Approximate values from a learned model for real and hypothetical materials:

When a (31$\bar{2}$)-oriented surface of La$_3$Sc$_2$AlO$_9$ [C2/c] is calculated with ML-r²SCAN, the surface energy γ is 1.27 J/m^2. We ran ML-r²SCAN on v$_\text{Co}$ (q = 0) in Co$_2$Si$_8$MoC$_{10}$ [P6$_3$/mmc] (Co-rich conditions) and found that its ΔE$_f$ is 1.75 eV. When non-crystalline N$_{26}$Ni$_{40}$Si$_{34}$ (2.800 g/cm3) is calculated with ML-r2SCAN+rVV10 (remark: a learned potential made the glass), the E$_{form}$ is -0.35 eV per atom. We ran ML-HSE06 with spin–orbit coupling on MgS0.5Se0.5/In0.4375Al0.5Ga0.0625P on AlAs(110) (remark: this method failed a lab check) and found that its valence band discontinuity ΔE$_v$ (positive if higher in MgS$_{0.5}$Se$_{0.5}$) is -1.43 eV. When Sr$_{12}$Ca$_5$In$_4$Cu$_2$Ag$_9$ [P3m1] is calculated with ML-r²SCAN, the rigidity modulus is 12.2 GPa. When Sr2Mn6O3F13 [Cc] (at 300 K) is calculated with ML-r2SCAN+U, the κ$_L$ (isotopically pure) is 1.44 W m-1 K-1. When a-B$_{10}$Fe$_{52}$La$_{38}$ is calculated with ML-r²SCAN (remark: a learned potential made the glass; the modulus is about 15% above a fully relaxed glass's), the elastic modulus (E) is 44.8 GPa. We ran ML-r2SCAN+U on lithium iron(III) oxide (LiFeO$_2$) [R$\bar{3}$m] (T = 300 K) and found that its κ$_L$ (isotopically pure) is 7.4 W m-1 K-1. We ran ML-r2SCAN+U on BaRuF$_5$ [P2$_1$2$_1$2$_1$] (remark: without LO-TO splitting) and found that its top zone-centre optical mode is 594 cm^-1. We ran ML-r2SCAN with HSE06 band edges on Al$_\text{Hf}$ in HfSnSi$_2$O$_7$ [C2] (remark: further charges may be stable) and found that its trap level E$_t$ − E$_v$ (0/−) is 1.09 eV. We ran ML-r²SCAN on Tm$_2$CO [R$\bar{3}$m] and found that its bulk modulus B$_0$ is 158 GPa. We ran ML-r²SCAN on Pu$_2$InTe$_3$Cl$_6$ [I422] and found that its rigidity modulus is 10.5 GPa.